These calculated values have been blurred a little, so none is exact

Within approximate HSE06, a nearest-neighbor pair of a C_N substitution and B at a Ga site in wurtzite GaN (remark: B_Ga–C_N(+4) has rearranged away from the named sites; the host may rearrange around C_N(+3)) is found to have a binding energy (positive if they attract) (B_Ga(+1) + C_N(+3) → B_Ga–C_N(+4)) of 2.3 eV.